## magnesium niobium nitride MgNbN<sub>2</sub> (R-3m), (10-11) facet
ML-GGA-PBEsol results
work function: 3.21 eV